Estimated by a model fitted to DFT

estimated HSE06 run on m-hafnium dioxide, Cu(Hf)-N(i) associate (remark: shallow levels aren't counted) finished: E(2+/+) - E_VBM = 1.13 eV
ML-predicted HSE06 run on zinc blende ZnS, Cl(S)-O(i) associate (remark: shallow levels aren't counted) finished: E(+/-) - E_VBM = 1.4 eV
surrogate HSE06 run on diamond-cubic Ge (Fd-3m), In on Ge's site next to Sr on Ge's site (remark: shallow levels aren't counted) finished: E(+/0) - E_VBM = 0.11 eV
ML-predicted HSE06 run on zinc-blende InP (F-43m), Fe on In's site next to La on In's site (remark: shallow levels aren't counted) finished: E(0/-) - E_VBM = 0.74 eV
ML-predicted HSE06 run on bixbyite In2O3 (Ia-3), Be on In's site next to interstitial K (remark: shallow levels aren't counted) finished: E(+/0) - E_VBM = 0.81 eV
estimated HSE06 run on sinoite (disilicon dinitride oxide), Na(Si)-Ti(Si) associate (remark: shallow levels aren't counted) finished: E(0/-) - E_VBM = 1.3 eV
ML-estimated HSE06 run on w-aluminium nitride, As(N)-Ga(Al) associate (remark: shallow levels aren't counted) finished: E(+/0) - E_VBM = 1.3 eV
ML-predicted HSE06 run on hexagonal La2O3 (P-3m1), C on O's site next to a vacancy of La (remark: shallow levels aren't counted) finished: E(-/3-) - E_VBM = 3.82 eV
surrogate HSE06 run on alpha-quartz silicon dioxide, K(i)-Li(i) associate (remark: shallow levels aren't counted) finished: E(2+/0) - E_VBM = 5.03 eV
ML-predicted HSE06 run on cubic scandium(III) oxide, Be(i)-Cl(i) associate (remark: shallow levels aren't counted) finished: E(3+/2+) - E_VBM = 2.49 eV
surrogate HSE06 run on wurtzite GaN (P63mc), Ba on Ga's site next to Ca on Ga's site (remark: shallow levels aren't counted) finished: E(+/0) - E_VBM = 0.41 eV
surrogate HSE06 run on α-Al2O3 (R-3c), F on O's site next to Fe on Al's site (remark: shallow levels aren't counted) finished: E(3+/2+) - E_VBM = 0.03 eV